Estimates for ideal, clean interfaces

We ran estimated r2SCAN+rVV10 on P6322 BaAl2O4(0001) on R-3 ZnTiO3(0001) and found that its work of separation is 2.42 J/m².
When trigonal Ta₂C(0001)/orthorhombic LaScO₃(100) is calculated with estimated r2SCAN+rVV10 (remark: this method failed a lab check: work of separation), the work of separation is 2.09 J/m².
We ran estimated r2SCAN+rVV10 on rhombohedral YI₃(0001)/cubic ZnS(111)A and found that its work of separation is 0.48 J/m².
We ran estimated r2SCAN+rVV10 on hexagonal WC(101̄1)/orthorhombic BaZnF₄(110) (remark: this method failed a lab check: work of separation) and found that its work of separation is 1.78 J/m².
When Cmcm ScSi(010) on P63/mmc Ti3AlC2(0001) is calculated with estimated r2SCAN+rVV10, the work of separation is 2.81 J/m².
When Nb(110)/NbSi₂(112̄1) is calculated with estimated r2SCAN+rVV10 (remark: this method has passed no lab check, and failed one on pairs that react), the work of separation is 4.19 J/m².
When cubic PtIn₂(110)/orthorhombic OsSb₂(010) is calculated with estimated r2SCAN+rVV10 (remark: this method failed a lab check: work of separation), the work of separation is 1.45 J/m².
When cubic Pb(111)/hexagonal Pm(0001) is calculated with estimated r2SCAN+rVV10, the work of separation is 1.81 J/m².
When P-3m1 Co2AlSi2(0001) on C2/m Ni3Sn4(20-1) is calculated with estimated r2SCAN+rVV10, the work of separation is 2.71 J/m².
When hexagonal TaB₂(0001)/orthorhombic BaBr₂(001) is calculated with estimated r2SCAN+rVV10 (remark: this method failed a lab check: work of separation), the work of separation is 0.75 J/m².
When P-3m1 HfTe2(0001) on Fm-3m Rb2SnCl6(111) is calculated with estimated r2SCAN+rVV10 (remark: this method failed a lab check: work of separation), the work of separation is 0.22 J/m².
We ran estimated r2SCAN+rVV10 on Fm-3m Co2FeAl(100) on P6/mmm YbSi2(11-21) and found that its work of separation is 4.28 J/m².